According to ML-r²SCAN with HSE06 band edges, Sn on Te's site in TeO2 (space group P41212) (remark: further charges may be stable) has a trap level E_t − E_v (0/-) of 2.3 eV.

At the ML-HSE06 level, interstitial H (H_{i}) in FrSbH2Cl8 (space group P-1, #2) (remark: further charges may be stable) shows a trap level E_t − E_v (0/-) of 2.6 eV.

At the ML-r²SCAN with HSE06 band edges level, Nb on Zr's site in Zr3N4 (space group I-43d) (remark: further charges may be stable) shows a trap level E_t − E_v (0/-) of 1.7 eV.

According to ML-HSE06, interstitial N (N_{i}) in Al2BN3 (space group Fdd2, #43) (remark: further charges may be stable) has a trap level E_t − E_v (0/-) of 2.3 eV.

At the ML-DD-RSH-CAM level, P vacancy in Ca3In2P4 (space group Pnnm) (remark: further charges may be stable) shows a trap level E_t − E_v (0/-) of 1.1 eV.

According to ML-HSE06, N on the S site (N_{S}) in silver bismuth sulphide (space group R-3m, #166) (remark: further charges may be stable) has a trap level E_t − E_v (0/-) of 0.0 eV.

According to ML-DD-RSH-CAM, Mg on Al's site in Al3B5O12 (space group P-6m2) (remark: further charges may be stable) has a trap level E_t − E_v (0/-) of 2.8 eV.

According to ML-HSE06, Ta on the Mo site (Ta_{Mo}) in disilver dimolybdate (space group P-1, #2) (remark: further charges may be stable) has a trap level E_t − E_v (0/-) of 0.6 eV.

At the ML-HSE06 level, interstitial Sb in NaInSb4 (space group Pnma) (remark: further charges may be stable) shows a trap level E_t − E_v (0/-) of 0.5 eV.

At the ML-HSE06 level, Sb on the As site (Sb_{As}) in aktashite (Cu6Hg3As4S12) (remark: further charges may be stable) shows a trap level E_t − E_v (0/-) of 1.0 eV.

According to ML-HSE06, a Lu-on-Mg antisite defect (Lu_{Mg}) in LuAgMg2S4 (space group Cmmm, #65) (remark: further charges may be stable) has a trap level E_t − E_v (0/-) of 2.6 eV.

At the ML-HSE06 level, Zn on the In site (Zn_{In}) in Sr3In2P4 (space group Pnnm, #58) (remark: further charges may be stable) shows a trap level E_t − E_v (0/-) of 0.0 eV.